Estimates from a network trained on simulations for real and hypothetical materials (not calculations)

Task: estimate the ML-r2SCAN result for La<sub>2</sub>ScGaMo<sub>4</sub>O<sub>13</sub> [P4mm, No. 99].
Answer: largest site-resolved magnetic moment 1.11 μB

Q: What does ML-r2SCAN give for Ga<sub>3</sub>Co<sub>4</sub>Cu<sub>2</sub>Ge<sub>4</sub>P<sub>2</sub> [Immm, No. 71]?
A: The largest site-resolved magnetic moment is 0.58 μB.

Task: estimate the ML-r2SCAN+rVV10 result for CdNi<sub>3</sub>Te<sub>4</sub> [C2, No. 5].
Answer: largest site-resolved magnetic moment 0.68 μB

Q: What does ML-r2SCAN give for Mo<sub>4</sub>Co<sub>3</sub>Al [R-3m, No. 166]?
A: The largest site-resolved magnetic moment is 1.66 μB.

Task: estimate the ML-r2SCAN+U result for SrLa<sub>2</sub>MnO<sub>6</sub> [P2<sub>1</sub>/m, No. 11].
Answer: largest site-resolved magnetic moment 2.59 μB

Task: estimate the ML-r2SCAN+rVV10 result for V8ZnSnPd4 [I4/mmm].
Answer: largest site-resolved magnetic moment 1.59 μB

Q: What does ML-r2SCAN give for Cu<sub>3</sub>Ni<sub>2</sub>TiSi<sub>3</sub>O<sub>15</sub> [Cc, No. 9]?
A: The largest site-resolved magnetic moment is 1.42 μB.

Q: What does ML-r2SCAN give for ZnSn<sub>2</sub>Ir<sub>3</sub>S<sub>9</sub> [P-3m1, No. 164]?
A: The largest site-resolved magnetic moment is 0.135 μB.